- Sc₆In₇Ga₇Au₄ intermetallic (P3m1): ML-r²SCAN Im(ε) at 633 nm 29
- CaScS₂ (calcium scandium sulfide) (P-3m1): ML-r2SCAN+rVV10 Im(ε) at 633 nm 2
- Mg2TiGe7Ru2 (Fm-3m): ML-r²SCAN Im(ε) at 633 nm 26
- Ba6ZnIn (I4/mmm): ML-r²SCAN Im(ε) at 633 nm 9
- CaCu₆Ga₆ intermetallic (Immm): ML-r²SCAN Im(ε) at 633 nm 26
- LaAu11Sn (C2/m): ML-r²SCAN Im(ε) at 633 nm 16
- Sc3Tl5Te3Mo12O15 (P1): ML-r2SCAN+rVV10 Im(ε) at 633 nm 10
- Ba2YIn2Bi4 (Pmm2): ML-r2SCAN+rVV10 Im(ε) at 633 nm 14
- Cu₄AgSb (copper silver antimonide) (F-43m): ML-r²SCAN Im(ε) at 633 nm 21
- Y₃CGa (Pm-3m): ML-r²SCAN Im(ε) at 633 nm 16
- Sr₂Cd₆As₃ (strontium cadmium arsenide) (P-62m): ML-r²SCAN Im(ε) at 633 nm 16
- PtGa₆Al₅ intermetallic (C2/m): ML-r²SCAN Im(ε) at 633 nm 38
- CaPdAuSn₂ intermetallic (I-4m2): ML-r²SCAN Im(ε) at 633 nm 10
- ScBi3Ga9 (Cccm): ML-r²SCAN Im(ε) at 633 nm 35
- NbTmN2 (P-3m1): ML-r²SCAN Im(ε) at 633 nm 15
- V₂AuO (vanadium gold oxide) (P6₃/mmc): ML-r²SCAN Im(ε) at 633 nm 23
- Zn8AgPd2Pt9W4 (Pm): ML-r²SCAN Im(ε) at 633 nm 25
- LiCo2Si (Fm-3m): ML-r²SCAN Im(ε) at 633 nm 19
- Ba₃Zr₂S₆ (barium zirconium sulfide) (R-3c): ML-r2SCAN+rVV10 Im(ε) at 633 nm 1
- Hf2CuSb3 (P-4m2): ML-r²SCAN Im(ε) at 633 nm 14
- Sc₆Pd₅S (scandium palladium sulfide) (Immm): ML-r²SCAN Im(ε) at 633 nm 7
- Ni₃Au₂In₃ intermetallic (P-62m): ML-r²SCAN Im(ε) at 633 nm 18
- Ca₃In₉Ge₂ (calcium indium germanide) (Immm): ML-r²SCAN Im(ε) at 633 nm 26
- La₃PdZn intermetallic (Cm): ML-r²SCAN Im(ε) at 633 nm 20
- La₃Mg₃Ir₂Pd intermetallic (P-62m): ML-r²SCAN Im(ε) at 633 nm 18
- YScIr intermetallic (P-62m): ML-r²SCAN Im(ε) at 633 nm 16
- Cu₈Ga₂Au intermetallic (C2/m): ML-r²SCAN Im(ε) at 633 nm 9
- CaHfSb₂ (calcium hafnium antimonide) (R-3m): ML-r²SCAN Im(ε) at 633 nm 11
- Cr₄GeTeSe₂ (P2/m): ML-r²SCAN Im(ε) at 633 nm 10
- Zr₂Rh₅Ga intermetallic (P4/mmm): ML-r²SCAN Im(ε) at 633 nm 26
- Y₃Mn₂Si₇ (yttrium manganese silicide) (Amm2): ML-r²SCAN Im(ε) at 633 nm 22
- ZrPdPtZn (I-4m2): ML-r²SCAN Im(ε) at 633 nm 24